Surrogate-model predictions

{"formula": "I4/mmm Gd2BiO2(101) on Im-3m W(110)", "xc": "ML-estimated r2SCAN+rVV10", "ideal work of separation (W_sep) [J/m²]": 2.4}
{"formula": "Sm (0001) deposited on Nb3Au (111)", "xc": "ML-estimated r2SCAN+rVV10", "ideal work of separation (W_sep) [J/m²]": 3.2}
{"formula": "R32 Ni3S2(10-11) on Pm-3m CsCl(100)", "xc": "ML-estimated r2SCAN+rVV10", "remark": "this method failed a lab check: work of separation", "ideal work of separation (W_sep) [J/m²]": 0.6}
{"formula": "CoSn (0001) deposited on LaRh2 (111)", "xc": "ML-estimated r2SCAN+rVV10", "ideal work of separation (W_sep) [J/m²]": 3.3}